Estimated by a model fitted to DFT

## ZrO2 (space group P42/nmc), iodine migration by the interstitial mechanism, tetragonal, charge +1
estimated HSE06 results
kinetic barrier to long-range diffusion: 1.33 eV

## garnet Y3Al5O12, interstitial Br atom, q = +1
surrogate r2SCAN results
migration barrier: 1 eV

## BeO (space group P63mc), Ga interstitial in charge state -1, wurtzite
ML-predicted HSE06 results
activation energy for migration: 1.24 eV

## ZnS, interstitial Ti atoms in the 0 charge state, zinc-blende
estimated r2SCAN results
migration barrier: 1.18 eV

## GeO2 (space group P42/mnm), Be_Ge bound to a nearest-neighbour Ge vacancy carrying total charge -6, rutile
ML-estimated r2SCAN results
hopping barrier for long-range diffusion: 2.22 eV

## GaN (space group P63mc), substitutional I on the N sublattice diffusing with a N vacancy with charge +1, wurtzite
surrogate r2SCAN results
rate-limiting migration barrier: 4.52 eV

## Si (space group Fd-3m), Cl migration by the interstitial mechanism, diamond-cubic, charge -1
ML-predicted HSE06 results
activation energy for migration: 1.29 eV

## Cu2O, In atom at an interstitial site in the +3 charge state, cuprite
estimated r2SCAN results
activation energy for migration: 0.56 eV

## HfO2 (space group Pca21), interstitial Au diffusion, polar orthorhombic, charge 0
ML-estimated HSE06 results
migration barrier: 1.27 eV

## SiC, 0 state of Fe on Si moving with a neighbouring V_Si, 4H
ML-estimated HSE06 results
diffusion barrier: 5.11 eV

## Y2O3 (space group Ia-3), vacancy-mediated B_Y (V_Y partner) carrying total charge -3, bixbyite
surrogate r2SCAN results
migration barrier: 2.17 eV

## θ-Al2O3, Co interstitial carrying total charge +1
surrogate r2SCAN results
energy barrier for diffusion (excluding formation): 0.28 eV

## HfZrO4 (space group Pc), Au migration by the interstitial mechanism, ordered ferroelectric, charge +2
estimated r2SCAN results
diffusion barrier: 1.63 eV

## In2O3, Pd interstitial with charge +1, bixbyite
estimated HSE06 results
migration barrier: 0.65 eV

## Si3N4 (space group P63/m), interstitial Ti diffusion, β-phase, charge 0
estimated HSE06 results
migration barrier: 0.63 eV

## zinc-blende AlAs, O interstitial, q = 0
ML-predicted r2SCAN results
kinetic barrier to long-range diffusion: 2.1 eV

## GaAs (space group F-43m), interstitially diffusing W carrying total charge 0, zinc-blende
ML-r2SCAN results
activation energy for migration: 1.16 eV

## TaC, Ba_Ta–V_Ta complex, rock-salt
estimated r2SCAN results
kinetic barrier to long-range diffusion: 4.87 eV

## ZnO, Mo on interstitial sites with charge +1, wurtzite
ML-HSE06 results
migration barrier: 0.93 eV

## ZnSe, Ga_int with charge +1, zinc-blende
ML-predicted r2SCAN results
energy barrier for diffusion (excluding formation): 0.91 eV

## Ru, O_Ru bound to a nearest-neighbour Ru vacancy, hcp
surrogate r2SCAN results
energy barrier for diffusion (excluding formation): 1.65 eV

## GaP (space group F-43m), Si_P bound to a nearest-neighbour P vacancy carrying total charge -1, zinc-blende
ML-predicted r2SCAN results
kinetic barrier to long-range diffusion: 2.65 eV

## Ge, Te interstitial in charge state 0, diamond-cubic
ML-estimated r2SCAN results
migration barrier: 1.22 eV

## litharge-type SnO, S_O–V_O pair in the +2 charge state
ML-predicted r2SCAN results
kinetic barrier to long-range diffusion: 1.44 eV

## SnO2 (space group P42/mnm), migration of interstitial W, rutile, charge +4
estimated HSE06 results
migration barrier: 1.63 eV

## YOF (space group R-3m), Sb_Y bound to a nearest-neighbour Y vacancy [-1], rhombohedral
ML-HSE06 results
migration energy: 3.35 eV

## WSe2, -1 state of H_int, bulk 2H
ML-predicted r2SCAN results
rate-limiting migration barrier: 0.97 eV

## Sc2O3 (space group Ia-3), vacancy-mediated arsenic diffusion, bixbyite, on O's site, paired with a vacancy of O, charge +1
ML-r2SCAN results
long-range migration barrier: 2.28 eV

## Ti (space group P63/mmc), substitutional B on the Ti sublattice diffusing with a Ti vacancy, hcp
ML-r2SCAN results
migration barrier: 1.17 eV

## BAs (space group F-43m), Re migration by the interstitial mechanism, zinc-blende, charge +1
surrogate r2SCAN results
diffusion barrier: 2.03 eV

## In0.5Ga0.5As, with In and Ga in alternate (001) planes (the real alloy is mostly random), Lu_int, q = +1
ML-r2SCAN results
rate-limiting migration barrier: 1.01 eV

## Si₂N₂O (space group No. 36), migration of the vanadium interstitial, orthorhombic, neutral charge state
surrogate DFT (r2SCAN) results
migration barrier: 0.69 eV